Zn impurity in Al at T = 750 K by ML-r2SCAN => intergranular segregation free energy -0.16 eV
amorphous Se₀.₆As₀.₃₃In₀.₀₇ by ML-r2SCAN+rVV10 (remark: a learned potential made the glass) => Young's modulus 17.5 GPa
CaGe₃Te₄ (P2₁/c) by ML-r2SCANh => high-frequency dielectric constant 18.2
Ga2Si2O7 (C2/c) by ML-GW (G0W0@HSE06) => predicted band gap 7.77 eV
ML MoTe₂ on a CoSi₂(110) electrode by ML-r2SCAN+rVV10 => unrelaxed work of separation W_sep 0.82 J m-2
(H₃O)NO₃ (nitric acid monohydrate) (R3̄) by ML-r2SCAN+rVV10 => bulk modulus K 16.0 GPa
CuSc5Se4 (I4/m) by ML-r2SCAN+rVV10 => G 52 GPa
ML BiOCl on a Ta₂Se electrode by ML-r2SCAN+rVV10 with HSE06 band edges (remark: this method failed a lab check) => n-type Schottky barrier -0.29 eV
Mg₄Sc₄B₃As₃Se₂₂ (Pmm2), (001) surface by ML-r2SCAN+rVV10 => ionisation energy 5.92 eV
Ta(110) on VN(110) (rock salt structure) by ML-r2SCAN+rVV10 (remark: this method failed a lab check) => W_sep 4.62 J m-2
K₃Sr₂₄Mn₂₄Co₅ (I4/mmm), (103) surface by ML-PBEsol => E_vac − E_F 2.57 eV
spinel CdSc₂Se₄, (111) surface, from the bulk band edges by ML-HSE06 => ionisation energy 5.22 eV
RhSiAsP (Pmc2₁) by ML-PBEsol => G 68 GPa
amorphous Si80Ta20 oxynitride with 5% N by an ML model of a learned potential => mass per unit volume 3.24 g/cm^3
NaAgCd₂F₆ (Pmc2₁), (001) surface by ML-r2SCAN => ionisation energy 6.25 eV
NbPtSi on AlN(10-10) by ML-r2SCAN with HSE06 band edges (remark: this method failed a lab check) => n-type Schottky barrier 2.71 eV
amorphous Se₀.₆₂Ga₀.₂₆Te₀.₁₂ by ML-r2SCAN+D3 (remark: a learned potential made the glass) => per-atom formation energy -0.34 eV per atom
amorphous Si₀.₄₇Te₀.₃Sb₀.₁₂Se₀.₁₁ by ML-r2SCAN+D3 (remark: a learned potential made the glass) => per-atom formation energy -0.02 eV per atom
chalcopyrite MgGeP₂(100) grown on palmierite-type Ba₃P₂O₈(0001) by ML-r2SCAN+rVV10 with HSE06 band edges => valence band lineup (MgGeP₂ measured from Ba₃P₂O₈) 1.74 eV
amorphous Si81La13Zr6 oxynitride with 8% N by ML-r2SCAN+rVV10 (remark: a learned potential made the glass) => density (d) 3.11 g/cm^3
Ti3Fe5Co4Te3 (P63/mmc) by ML-r2SCAN => bare plasma frequency ω_pl 1.78 eV
ML ZrSe₂ on an Au(111) electrode by ML-r2SCAN+rVV10 => unrelaxed work of separation W_sep 0.65 J m-2
Pd₃Au₂Bi (P4/mmm), V_Pd⁰, Pd-rich by ML-r2SCAN => formation energy E_f 0.41 eV
Au(001) on SrO(110) (rock salt structure) by ML-r2SCAN+rVV10 with HSE06 band edges => n-type Schottky barrier 2.43 eV
Ca₃LaP₃ (P2₁3) by ML-HSE06 => predicted band gap 1.84 eV
Ti7TcPt4C12 (P-3m1) by ML-HSE06 => predicted band gap 0.00 eV
cubic BP(111)B with a rhombohedral SrCN₂(011̄2) overlayer by ML-r2SCAN+rVV10 (remark: this method failed a lab check) => W_sep 1.10 J m-2
TiO₂(112) [I4₁/amd] grown on foordite SnNb₂O₆(001) by ML-r2SCAN+rVV10 with HSE06 band edges => valence band lineup (TiO₂ measured from SnNb₂O₆) -1.70 eV
Sr₂SnO₄ (strontium orthostannate) (I4/mmm), N_O by ML-HSE06 (remark: further charges may be stable) => (0/+) donor level above the valence band 1.47 eV
a-HfSiO₄–crystalline HfC interface by ML-r2SCAN (remark: a learned potential made the glass) => unrelaxed work of separation 1.23 J m-2
FeB₄ in contact with 6H-SiC(0001̄) by ML-r2SCAN => interfacial energy σ 1.92 J m-2
La₂MnZrS₆ (P2₁/c), Zr vacancy diffusion, ion charge: 2, path: the easiest by ML-HSE06 on a learned potential's paths => migration barrier 1.66 eV